Machine-learning estimates for possibly hypothetical materials (not simulated directly):

- Sr0.5Pb0.5TiO3/PbTiO3 on SrZrO3(001): an ML model of a dielectric-dependent hybrid+SOC (remark: this method failed a lab check) electron barrier from the first layer into the second -0.12 eV
- AgTaO3/Ba0.5Ca0.5ZrO3 on CaSnO3(001): an ML model of a dielectric-dependent hybrid+SOC (remark: this method failed a lab check) electron barrier from the first layer into the second 1.33 eV